These calculated values have been blurred a little, so none is exact

[approximate HSE] HfO4Zr in Pc, complex formed by a titanium substitutional on hafnium and hydrogen at an interstitial site, chemically ordered alloy: transition level above valence band (+2/+1) = 0.06 eV
[approximate HSE] AlN, complex formed by a calcium substitutional on aluminum and a vacant aluminum site (remark: Ca_Al–v_Al can rearrange into a lower defect; v_Al can rearrange into a lower defect): binding energy (positive if they attract) (Ca_Al(-1) + v_Al(-2) → Ca_Al–v_Al(-3)) = 0.02 eV